Machine-learning estimates, not calculations

surrogate HSE run on rutile tin dioxide in P4₂/mnm, pair made of a Ti-for-Sn substitution and an Y-for-Sn substitution finished: binding energy (positive if they attract) (Ti_Sn(+1) + Y_Sn(+1) → Ti_Sn–Y_Sn(+2)) = 0.53 eV
ML-estimated HSE run on monoclinic HfO2 in P21/c, Cd on Hf's site next to Mo on Hf's site finished: binding energy (positive if they attract) (Cd_Hf(-2) + Mo_Hf(+2) → Cd_Hf–Mo_Hf(0)) = 1.18 eV
ML-predicted HSE run on tetragonal tin monoxide, pair made of the Sn vacancy and the Cr interstitial finished: binding energy (positive if they attract) (between neutral defects) = 3.77 eV
estimated HSE run on wurtzite gallium nitride, pair made of a C-for-N substitution and the C interstitial finished: binding energy (positive if they attract) (between neutral defects) = 2.76 eV
ML-HSE run on HZO (HfZrO₄) in Pc, pair made of the K interstitial and an O interstitial, alloy in an ordered configuration finished: binding energy (positive if they attract) (K_i(-1) + O_i(-2) → K_i–O_i(-3)) = 0.48 eV
ML-estimated HSE run on monoclinic ZrO2 in P21/c, Zn on Zr's site next to interstitial Co finished: binding energy (positive if they attract) (Zn_Zr(-1) + Co_i(+2) → Zn_Zr–Co_i(+1)) = 2.14 eV
ML-HSE run on zinc-blende gallium arsenide, pair made of a Na-for-Ga substitution and a P-for-Ga substitution finished: binding energy (positive if they attract) (Na_Ga(-2) + P_Ga(+2) → Na_Ga–P_Ga(0)) = 1.38 eV
ML-HSE run on 4H-SiC in P63mc, O on C's site next to interstitial Co finished: binding energy (positive if they attract) (O_C(+2) + Co_i(+1) → O_C–Co_i(+3)) = -1.08 eV
ML-estimated HSE run on diamond cubic silicon, pair made of the Na interstitial and the vanadium interstitial finished: binding energy (positive if they attract) (Na_i(+1) + vanadium_i(+1) → Na_i–vanadium_i(+2)) = -0.06 eV
ML-HSE run on bixbyite indium oxide, pair made of the In vacancy and the Na interstitial finished: binding energy (positive if they attract) (v_In(-3) + Na_i(+1) → v_In–Na_i(-2)) = 2.45 eV
ML-estimated HSE run on β-gallium oxide, pair made of a Mg-for-Ga substitution and a Na-for-Ga substitution finished: binding energy (positive if they attract) (between neutral defects) = 0.81 eV
ML-HSE run on Si2N2O in Cmc21, Ga on N's site next to Zr on Si's site finished: binding energy (positive if they attract) (Ga_N(+1) + Zr_Si(0) → Ga_N–Zr_Si(+1)) = 0.96 eV
estimated HSE run on rhombohedral lanthanum aluminate, pair made of a Ge-for-Al substitution and the N interstitial finished: binding energy (positive if they attract) (Ge_Al(+1) + N_i(-1) → Ge_Al–N_i(0)) = 0.28 eV
ML-HSE run on quartz (silica) in P3₂21, pair made of a Ge-for-Si substitution and a Sr-for-Si substitution finished: binding energy (positive if they attract) (Ge_Si(0) + Sr_Si(+1) → Ge_Si–Sr_Si(+1)) = 0.42 eV
estimated HSE run on corundum (alumina), pair made of the Cu interstitial and the K interstitial finished: binding energy (positive if they attract) (Fermi level at the conduction band's bottom) = 0.77 eV
ML-predicted HSE run on diamond-cubic germanium, pair made of substitutional Bi and the N interstitial finished: binding energy (positive if they attract) (Fermi level at the conduction band's bottom) = 0.75 eV
ML-estimated HSE run on wurtzite AlN in P63mc, Al on N's site next to In on Al's site finished: binding energy (positive if they attract) (Al_N(+1) + In_Al(0) → Al_N–In_Al(+1)) = 0.68 eV
ML-estimated HSE run on hafnon (hafnium silicate), pair made of a Cd-for-Hf substitution and a Cd-for-Hf substitution finished: binding energy (positive if they attract) (between neutral defects) = 0.57 eV
ML-HSE run on anatase (titanium dioxide), pair made of an Al-for-Ti substitution and an I-for-O substitution finished: binding energy (positive if they attract) (Al_Ti(-1) + I_O(+5) → Al_Ti–I_O(+4)) = 1.41 eV
estimated HSE run on zinc-blende boron arsenide, pair made of a Ge-for-B substitution and a Si-for-B substitution finished: binding energy (positive if they attract) (Ge_B(+1) + Si_B(+1) + 2 e⁻ → Ge_B–Si_B(0)) = -0.35 eV
surrogate HSE run on 2H-molybdenum disulfide, pair made of a Cu-for-Mo substitution and a Nb-for-Mo substitution finished: binding energy (positive if they attract) (Fermi level at mid-gap) = -0.3 eV
ML-predicted HSE run on 2H-WS2 in P63/mmc, interstitial Co next to interstitial N finished: binding energy (positive if they attract) (Co_i(+1) + N_i(0) → Co_i–N_i(+1)) = 0.45 eV
ML-estimated HSE run on h-BN in P63/mmc, C on B's site next to Mo on B's site finished: binding energy (positive if they attract) (C_B(+1) + Mo_B(0) → C_B–Mo_B(+1)) = 0.72 eV
ML-HSE run on hexagonal lanthanum oxide, pair made of a Te-for-O substitution and the F interstitial finished: binding energy (positive if they attract) (between neutral defects) = 1.58 eV